# Predictions of a model fitted to DFT for real and hypothetical materials (not calculations)

We ran ML-r²SCAN on intermetallic ZrVNi4 [F-43m, No. 216] and found that its predicted bandgap energy is 0.00 eV. When intermetallic CaPdGa2 [Cmcm, No. 63] is calculated with ML-r2SCAN+rVV10, the bulk elastic modulus is 72 GPa. We ran an ML model of the study of a defect (r2SCAN+rVV10, against HSE06's band edges) on Bi incorporated on the Te sublattice in gallium aluminum telluride (Ga2AlTe3) [C2/m, No. 12] (remark: further charges may be stable) and found that its defect formation energy at mid-gap under the most favorable growth conditions is 0.53 eV. We ran ML-r2SCAN on a learned potential's paths on Vac_Ge migration in titanium germanide (TiGe3) [Fm-3m, No. 225] (path: the easiest) and found that its migration barrier E_m is 0.26 eV. When Sr6TeSe2S3 [P-3m1, No. 164] is calculated with ML-r2SCAN+rVV10, the conduction-band effective mass is 0.42 m_e. When a 4H silicon carbide (11-20)/zircon-type gadolinium vanadate (100) stack is calculated with ML-r2SCAN+rVV10 with HSE06 band edges (remark: 4f levels left out), the valence band lineup (film measured from the substrate) is 2.69 eV. When C14H16N8O4Ca [P1] is calculated with ML-r2SCAN+rVV10, the formation energy per atom is -0.32 eV atom⁻¹. We ran ML-r²SCAN on Y2TeS2 [Fdd2, No. 43] and found that its clamped-ion permittivity ε_∞ computed with the r2SCAN functional is 6.60. We ran ML-r²SCAN on NbCa on amorphous SiO2 (remark: a learned potential made the glass) and found that its work of separation W_sep without relaxation is 2.74 J/m^2. When the (0001) face of intermetallic Li2Co2Al [R-3m, No. 166] is calculated with ML-RPBE, the RPBE adsorption energy of H is -0.23 eV. We ran ML-r2SCAN+rVV10 on Fm-3m CaF2(110) on F-43m InP(110) (remark: this method failed a lab check) and found that its ideal work of separation (W_sep) is 0.59 J/m^2. When K2PuSbS4 [P2/m, No. 10] (at T = 300 K) is calculated with ML-r2SCAN+rVV10, the k_L (no isotope scattering) is 1.68 W/(m·K). When ordered Al1.5Ga0.5Zn3O6 [P-1, No. 2] is calculated with ML-r²SCAN, the hole mass is 2.92 m_e. We ran ML-r2SCAN+rVV10 on tetragonal yttrium disilicide (001) grown on orthorhombic hafnium disilicide (010), lattice match 3 (remark: this method failed a lab check) and found that its ideal work of separation (W_sep) is 2.96 J/m^2. When the (121) face of vanadium boride (V2B) [Pbcn, No. 60] is calculated with ML-DFT-LDA, the electron work function is 4.56 eV. We ran ML-r²SCAN on intermetallic Zr5CoPt2 [Pbam, No. 55] and found that its shear modulus is 40.0 GPa.